A neutral F vacancy in Ra2ZrNbF6 (P63/mmc) (F-rich) was studied in ML-r2SCAN, where its defect formation energy equals 5.88 eV.
Pb(111) on TiAl-ended Ti3AlC(001) (antiperovskite structure) was studied in ML-r2SCAN+rVV10 (remark: this method failed a lab check), where its work of separation equals 1.62 J/m².
Ac3Sn3Sb4F33 (P21/m) was studied in ML-r2SCAN, where its mean electron mass equals 1.91 electron masses.
a film of TiSi2(010) [Cmcm] on ZnPdF6(0001) [R-3] was studied in ML-r2SCAN+rVV10 with HSE06 band edges (remark: this method failed a lab check), where its electron barrier equals 0.53 eV.
Within ML-r2SCAN, a-Si0.78Y0.22O1.194N0.464 (remark: a learned potential made the glass) is found to have an estimated gap with tail states of 3.68 eV.
The (11-20) surface of Li3(OH)Te (R3m) was studied in ML-r2SCAN+rVV10, where its ionization potential equals 4.43 eV.
inverse perovskite Eu3PbO was studied in ML-r2SCAN, where its estimated band gap equals 0.00 eV.
1L GeSe in contact with Pt(111) was studied in ML-r2SCAN+rVV10, where its unrelaxed work of separation equals 2.17 J/m².
Within ML-r2SCAN+rVV10, Cs2PtCl6(111) [Fm-3m] on MoS2(0001) [P6_3/mmc] (remark: this method failed a lab check) is found to have a work of separation of 0.24 J/m².
Within ML-r2SCAN, a-SiO2/a-HfO2 (oxide layer: 50% Gd + 50% V) (remark: a learned potential made the glass; this method failed a lab check; the HfO2 is largely crystalline) is found to have a threshold shift of -0.259 V.
Within ML-r2SCAN, quasi-harmonic to first order, Cu1 Mg2 Nb2 O8 (C2/c) is found to have a mean linear thermal expansion at 300 K by r2SCAN of 7.7 10⁻⁶/K.
a-As33Sb20Te47 was studied in an ML model of a learned potential, where its density equals 5.66 g/cm³.
amorphous Sb29P4S53Se14 was studied in ML-r2SCAN with HSE06's shift (remark: a learned potential made the glass; this method failed a lab check), where its estimated Tauc gap equals 1.71 eV.
ThOSe(001) [P4/nmm] on Y2BiO2(001) [I4/mmm], lattice match 2 was studied in ML-r2SCAN+rVV10 (remark: this method failed a lab check), where its work of separation equals 1.82 J/m².
Within ML-r2SCAN with HSE06 band edges, Au on Ga's site in GaAl3N4 (Cm) (remark: further charges may be stable) is found to have a transition level above valence band (+1/0) of 1.42 eV.
A substitutional In impurity at the Hf site in Ba1 Hf4 O9 (Pmmn) was studied in ML-HSE06 (remark: further charges may be stable), where its transition level above valence band (+1/0) equals 0.67 eV.
Within ML-r2SCAN+rVV10, Ca(111) on a Na2O(111) substrate (remark: this method failed a lab check) is found to have a work of separation of 0.39 J/m².
Within ML-r2SCAN, marcasite-type ruthenium dinitride is found to have a resistivity at 300 K of 32.0 μΩ cm.
Within ML-r2SCAN+rVV10, the (10-10) surface of LiBeSb (P63mc) is found to have an ionization potential of 3.16 eV.
Within ML-HSE06, Ag1 Cr1 S1 (Pca2_1) is found to have an estimated band gap of 0.19 eV.
Within ML-HSE06, a substitutional Sn impurity at the Sb site in Cu3 Sb4 Y3 (I-43d) (remark: further charges may be stable) is found to have a transition level above valence band (0/-1) of 0.02 eV.
Within ML-r2SCAN+rVV10, OsP2(010) [Pnnm] on Pd(111) [Fm-3m], lattice match 2 (remark: this method failed a lab check) is found to have a work of separation of 3.43 J/m².
Within ML-r2SCAN, Ga1 Mg2 Rh3 (P-3m1) is found to have a bulk modulus of 157 GPa.
Within ML-r2SCAN+rVV10, Cd1 Fr2 Rb2 Sb2 (R-3m) is found to have an energy of formation of -0.51 eV per atom.
Within ML-HSE06 + SOC, the junction between GaAs and Si0.15625Ge0.84375 on a (110) ZnSe substrate (remark: this method failed a lab check) is found to have an electron barrier from the first layer into the second of 0.00 eV.
the Hf1 K1 Li1 O3(010) surface (Cmcm) (from the bulk band edges) was studied in ML-HSE06, where its ionization potential equals 4.46 eV.
Ba10Cd3Fe2GeSe18 (I-42m) was studied in ML-r2SCAN, where its mean linear thermal expansion at 300 K equals 16.0 ppm/K.
Within ML-r2SCAN+rVV10, CuAu(101) on a TiAl-terminated Ti3AlC(001) substrate (remark: this method failed a lab check) is found to have a work of separation of 3.05 J/m².
Ca1 Li2 P4 Sb1 (P2) (temperature: 300) was studied in ML-r2SCAN+rVV10, where its mean lattice thermal conductivity with one isotope of each element at 300 K by the Boltzmann equation in r2SCAN equals 2.58 W/(m K).
Within ML-r2SCAN, Ga1 O7 Pb2 V1 (Cc) is found to have a mean electron mass of 1.08 electron masses.
Within ML-r2SCAN, CsRb2Mg3Br9 (P63mc) is found to have an electronic permittivity by r2SCAN of 3.00.
a-Si0.47Sr0.44Sc0.09O1.159N0.237 was studied in ML-r2SCAN (remark: a learned potential made the glass), where its formation energy equals -2.87 eV/atom.